Surrogate-model predictions

## β-Ga2O3, Sr in place of one Ga atom beside a Be atom occupying a Ga site
ML-predicted HSE06 results
remark: shallow levels aren't counted
0/-1 level relative to the VBM: 1.49 eV

## wurtzite GaN, nearest-neighbor pair of a niobium atom occupying a gallium site and a fluorine atom occupying a nitrogen site
surrogate HSE06 results
remark: shallow levels aren't counted
energy of the +1/0 transition above the valence band top: 2.61 eV

## monoclinic HfO2 (space group P21/c), Ca at a Hf site paired with a Ni_i interstitial
ML-HSE06 results
remark: shallow levels aren't counted
transition level above valence band (+1/0): 1.7 eV

## alpha-Al2O3 (space group R-3c), Ga_O-P_O complex
ML-predicted HSE06 results
remark: shallow levels aren't counted
0/-1 ionization level above the VBM: 4.74 eV

## monoclinic ZrO2, Cu_i-Mn_i pair
ML-estimated HSE06 results
remark: shallow levels aren't counted
transition level above valence band (+1/0): 4.2 eV

## 4H-SiC, substitutional N on the Si site paired with the Cl_C substitutional defect at nearest-neighbour distance
estimated HSE06 results
remark: shallow levels aren't counted
0/-1 charge-state transition energy above the VBM: 2.99 eV

## wurtzite AlN (space group P63mc), substitutional B on the Al site and La on the Al sublattice side by side
ML-estimated HSE06 results
remark: shallow levels aren't counted
transition level above valence band (+2/+1): 0.03 eV

## HfZrO4 (space group Pc), Mg in place of one Hf atom next to O substituting for Zr, an ordered alloy
ML-predicted HSE06 results
remark: shallow levels aren't counted
ε(-1/-2) above the valence band maximum: 1.78 eV